Approximate values: calculated results with some random noise added.

Approximate HSE06+SOC VBO (GaSb relative to InAs0.875Sb0.125) for GaSb/InAsSb (Sb fraction 0.125), (001) orientation, at the in-plane lattice constant of InAs: 0.43 eV.
For Al0.375Ga0.625As0.8125Sb0.1875/In0.5625Al0.125Ga0.3125As, (001) orientation, at the in-plane lattice constant of InP, the approximate HSE06+SOC VBO (Al0.375Ga0.625As0.8125Sb0.1875 relative to In0.5625Al0.125Ga0.3125As) is 0.22 eV.
Within the approximate HSE06+SOC approximation, the VBO (Hg0.125Zn0.75Mg0.125S relative to MgS0.25Se0.75) for Hg0.125Zn0.75Mg0.125S/MgSSe (Se fraction 0.75), (001) orientation, at the in-plane lattice constant of GaAs takes the value 0.14 eV.
Entry for La0.5Bi0.5InO3/PbZrO3, (001) orientation, at the in-plane lattice constant of La0.5Bi0.5InO3: approximate dielectric-dependent hybrid+SOC VBO (La0.5Bi0.5InO3 relative to PbZrO3) = -0.1 eV.
